Surrogate-model predictions

Task: estimate the ML-estimated HSE06 result for the Te_N-Y_Al complex in wurtzite AlN [P63mc] (remark: shallow levels aren't counted).
Answer: +1/0 level, VBM-referenced 5.05 eV